| Compound | Space group | Functional | C44 [GPa] |
|---|---|---|---|
| PdZn2Ni6 intermetallic | Immm | ML-r2SCAN meta-GGA | 107.4 |